Machine-learning estimates, not calculations

Within ML-r2SCAN+rVV10, Fm-3m Na2Se(111) on Fm-3m Li3Sb(111) is found to have a work of separation of 0.68 J m-2.